{"compound": "β-(Al0.125Ga0.875)2O3/β-Al0.25In0.5Ga1.25O3 heterojunction, coherently strained to (010)-oriented β-Al0.5In0.25Ga1.25O3", "method": "an ML model of a dielectric-dependent hybrid+SOC", "remark": "this method failed a lab check", "conduction band step from β-Al0.25Ga1.75O3 to β-Al0.25In0.5Ga1.25O3 [eV]": -0.51}
{"compound": "CsMgCO3F", "space_group": "P-62m, no. 189", "system": "T/K = 300", "method": "ML-DFT-r2SCAN", "isotopically pure lattice thermal conductivity [W m-1 K-1]": 1.91}
{"compound": "TiZnCu2O4", "space_group": "P2/m, no. 10", "method": "ML-DFT-r2SCAN", "predicted band gap [eV]": 1.04}
{"compound": "PrRu6Ge4", "space_group": "P-6m2", "method": "ML-DFT-r2SCAN", "remark": "4f levels left out", "predicted band gap [eV]": 0.00}
{"compound": "Fe-Co-Ta amorphous alloy (33 at.% Co and 17 at.% Ta, balance Fe)", "method": "ML-DFT-r2SCAN", "remark": "a learned potential made the glass; the modulus is about 15% above a fully relaxed glass's", "modulus of elasticity [GPa]": 160}
{"compound": "VAl2Ge4", "space_group": "Cmcm, no. 63", "system": "(010) surface", "method": "ML-DFT (LDA)", "surface energy γ [J m-2]": 1.14}
{"compound": "Li2Cu2TlS4", "space_group": "C2/m", "method": "ML-DFT-HSE06", "predicted band gap [eV]": 0.00}
{"compound": "a-Se-Sb-Ge-Te (17 at.% Sb, 13 at.% Ge and 2 at.% Te, balance Se)", "method": "ML-r²SCAN+rVV10", "remark": "a learned potential made the glass", "material density [g/cm^3]": 4.68}
{"compound": "Pb3Mn3Rb2KBr15", "space_group": "P-1, no. 2", "method": "ML-r²SCAN+U+rVV10", "predicted band gap [eV]": 3.25}
{"compound": "ordered SrMg0.5Zn3.5", "space_group": "P-4m2, no. 115", "method": "ML-r²SCAN+rVV10", "E_f [eV per atom]": -0.22}
{"compound": "amorphous silicon strontium tantalum oxide (Si0.4Sr0.35Ta0.25O1.775)", "method": "ML-DFT-HSE06", "remark": "a learned potential made the glass", "predicted bandgap with tail states [eV]": 5.18}
{"compound": "Pd5Fe3TaZr3", "space_group": "P-6, no. 174", "method": "ML-DFT-r2SCAN", "E_f [eV per atom]": -0.40}
{"compound": "MgTe2(100)/BaSnF6(11-20) stack", "method": "ML-r²SCAN+rVV10 with HSE06 band edges", "valence band step from BaSnF6 to MgTe2 [eV]": 6.28}
{"compound": "β-Ga2O3/β-Al0.5In0.5GaO3 heterojunction, coherently strained to (010)-oriented β-In0.5Ga1.5O3", "method": "an ML model of a dielectric-dependent hybrid+SOC", "remark": "this method failed a lab check", "valence band step from β-Al0.5In0.5GaO3 to β-Ga2O3 [eV]": -0.11}
{"compound": "ScLaC2", "space_group": "Pmmn, no. 59", "method": "ML-DFT-r2SCAN", "shear modulus G [GPa]": 57}
{"compound": "AgMg(110) on BaF2(111) (fluorite structure)", "method": "ML-r²SCAN+rVV10 with HSE06 band edges", "Schottky barrier height for electrons [eV]": 2.24}
{"compound": "AlIn2GaAs4", "space_group": "C2/m", "method": "ML-DFT-r2SCAN", "direction-averaged coefficient of linear thermal expansion (CLTE) at 300 K [×10⁻⁶ K⁻¹]": 5.9}
{"compound": "HgCdTe2(001) [zincblende (100)]/MgF2(110) stack", "method": "ML-r²SCAN+rVV10 with HSE06 band edges", "valence band step from MgF2 to HgCdTe2 [eV]": 6.13}
{"compound": "I41/a ZrGeO4(001) on Fd-3m Si(111)", "method": "ML-r²SCAN+rVV10 with HSE06 band edges", "valence band step from Si to ZrGeO4 [eV]": -4.16}
{"compound": "a-SrSiScON (28.4 at.% Sr, 12.6 at.% Si, 5.6 at.% Sc, 36.3 at.% O and 17.1 at.% N)", "method": "ML-DFT-HSE06", "remark": "a learned potential made the glass", "predicted bandgap with tail states [eV]": 3.02}
{"compound": "In2ZnCN4", "space_group": "P1, no. 1", "method": "ML-DFT-HSE06", "E_f [eV per atom]": 0.03}
{"compound": "ReSi/SiGe(001) stack", "method": "ML-r²SCAN with HSE06 band edges", "remark": "this method failed a lab check", "Schottky barrier height for electrons [eV]": 0.79}
{"compound": "Pd alloyed with Rh (T = 500 K)", "method": "ML-DFT-r2SCAN", "free energy of solute segregation to grain boundaries [eV]": -0.11}
{"compound": "ZnCdSe (Zn fraction 0.0625)/Cd0.25Mg0.75S0.625Se0.375 heterojunction, coherently strained to (110)-oriented InP0.9375Sb0.0625", "method": "ML-HSE06+SOC", "remark": "this method failed a lab check", "conduction band step from Zn0.0625Cd0.9375Se to Cd0.25Mg0.75S0.625Se0.375 [eV]": 0.78}